Machine-learning estimates, not calculations

ML-r2SCAN+rVV10 run on hexagonal Ho (10-10) on top of hexagonal Tm (10-11) finished: work of separation = 2.3 J/m²
ML-r2SCAN+rVV10 run on hexagonal Zr (0001) on top of zircon-type NbBO₄ (100) (remark: this method failed a lab check: work of separation) finished: work of separation = 3.5 J/m²
ML-r2SCAN+rVV10 run on β-K₂SO₄ (100) on top of cubic BaF₂ (111) finished: work of separation = 0.3 J/m²
ML-r2SCAN+rVV10 run on rhombohedral Bi (0001) on top of hexagonal YCu₅ (0001) finished: work of separation = 1.3 J/m²
ML-r2SCAN+rVV10 run on cubic TaC (100) on top of tetragonal WSi₂ (001) finished: work of separation = 3.8 J/m²
ML-r2SCAN+rVV10 run on rhombohedral CaSnF₆ (01-12) on top of fluorite CaF₂ (110) finished: work of separation = 0.6 J/m²
ML-r2SCAN+rVV10 run on trigonal La₂O₂S (01-11) on top of scheelite-type CaZnF₄ (101) finished: work of separation = 1.1 J/m²
ML-r2SCAN+rVV10 run on orthorhombic CuTe (001) on top of orthorhombic Ca₃AsN (110) (remark: this method failed a lab check: work of separation) finished: work of separation = 0.7 J/m²
ML-r2SCAN+rVV10 run on hexagonal Nb₂AlC (0001) on top of hexagonal PdTe (0001) finished: work of separation = 3.5 J/m²
ML-r2SCAN+rVV10 run on NaCl-type ThGe (100) on top of hexagonal TiB₂ (0001) finished: work of separation = 3.4 J/m²
ML-r2SCAN+rVV10 run on P63/mcm Hf5Si3(10-11) on Cmcm DyCl3(010) (remark: this method failed a lab check: work of separation) finished: work of separation = 1.3 J/m²
ML-r2SCAN+rVV10 run on TaN (11-20) (P-62m) on top of hexagonal Ru (10-11) finished: work of separation = 3.5 J/m²